{"formula": "Sr3(BO3)P", "sg": "P63/mmc", "case": "La on Sr's site, in the growth that favours it most", "xc": "ML-r²SCAN with HSE06 band edges", "remark": "further charges may be stable", "energy of defect formation with the Fermi level at the gap centre [eV]": 0.02}
{"formula": "ZrO2", "sg": "Pca21", "case": "Sn on Zr's site, in the growth that favours it most", "xc": "ML-r²SCAN with HSE06 band edges", "remark": "further charges may be stable", "energy of defect formation with the Fermi level at the gap centre [eV]": 0.68}
{"formula": "Cd5Be2O7", "sg": "Cc", "case": "v_Be center, at the chemical potential limit most favorable to the defect", "xc": "ML-r²SCAN with HSE06 band edges", "remark": "further charges may be stable", "energy of defect formation with the Fermi level at the gap centre [eV]": 3.95}
{"formula": "orthorhombic bismuth metasilicate", "sg": "Cmc2_1", "case": "Ni_Bi center", "xc": "an ML model of the study of a defect (r²SCAN, against HSE06's band edges)", "remark": "further charges may be stable", "defect formation energy (DFE) with EF at the center of the band gap, under defect-favoring growth conditions [eV]": 1.56}
{"formula": "K2GeTe3O12", "sg": "R-3m", "case": "v_K center", "xc": "an ML model of the study of a defect (r²SCAN, against HSE06's band edges, with one trapped carrier's self-interaction removed)", "remark": "further charges may be stable", "defect formation energy (DFE) with EF at the center of the band gap, under defect-favoring growth conditions [eV]": 1.96}
{"formula": "CsBr·2H2O", "sg": "P2_1/c", "case": "v_O center, at the chemical potential limit most favorable to the defect", "xc": "ML-r²SCAN+rVV10 with HSE06 band edges", "remark": "further charges may be stable", "energy of defect formation with the Fermi level at the gap centre [eV]": 1.38}
{"formula": "Zn2BeSe3", "sg": "Imm2", "case": "v_Be center, at the chemical potential limit most favorable to the defect", "xc": "ML-r²SCAN with HSE06 band edges", "remark": "further charges may be stable", "energy of defect formation with the Fermi level at the gap centre [eV]": 0.24}
{"formula": "ScAlTeO6", "sg": "P-31c", "case": "Y on Sc's site, in the growth that favours it most", "xc": "ML-r²SCAN with HSE06 band edges", "remark": "further charges may be stable", "energy of defect formation with the Fermi level at the gap centre [eV]": 0.30}
{"formula": "Bi2CuPaO6", "sg": "P2_1/c", "case": "Sn_Bi center, at the chemical potential limit most favorable to the defect", "xc": "ML-r²SCAN with HSE06 band edges", "remark": "further charges may be stable", "energy of defect formation with the Fermi level at the gap centre [eV]": 1.47}
{"formula": "NaCrTe2", "sg": "P6_3/mmc", "case": "v_Te center, at the chemical potential limit most favorable to the defect", "xc": "ML-r²SCAN+rVV10 with HSE06 band edges", "remark": "further charges may be stable", "energy of defect formation with the Fermi level at the gap centre [eV]": 1.83}
{"formula": "RaB6", "sg": "Pm-3m", "case": "B vacancy, in the growth that favours it most", "xc": "ML-r²SCAN with HSE06 band edges", "remark": "further charges may be stable", "energy of defect formation with the Fermi level at the gap centre [eV]": 3.92}
{"formula": "MgBeSn2As4", "sg": "I-4", "case": "Al_Mg center, at the chemical potential limit most favorable to the defect", "xc": "ML-r²SCAN+rVV10 with HSE06 band edges", "remark": "further charges may be stable", "energy of defect formation with the Fermi level at the gap centre [eV]": 0.10}
{"formula": "Al2Ge2O7", "sg": "C2/c", "case": "As_Ge center, at the chemical potential limit most favorable to the defect", "xc": "ML-r²SCAN with HSE06 band edges", "remark": "further charges may be stable", "energy of defect formation with the Fermi level at the gap centre [eV]": 0.67}
{"formula": "SrLaSbSe", "sg": "R3m", "case": "v_Sr center, at the chemical potential limit most favorable to the defect", "xc": "ML-r²SCAN+rVV10 with HSE06 band edges", "remark": "further charges may be stable", "energy of defect formation with the Fermi level at the gap centre [eV]": 2.06}
{"formula": "ordered Mg0.25Cd0.75S", "sg": "P-43m", "case": "Er_Cd center, at the chemical potential limit most favorable to the defect", "xc": "ML-r²SCAN+rVV10 with HSE06 band edges", "remark": "further charges may be stable", "energy of defect formation with the Fermi level at the gap centre [eV]": 0.36}
{"formula": "Ca3Ge2As4", "sg": "P2_1/c", "case": "Te_As center, at the chemical potential limit most favorable to the defect", "xc": "ML-r²SCAN with HSE06 band edges", "remark": "further charges may be stable", "energy of defect formation with the Fermi level at the gap centre [eV]": 0.82}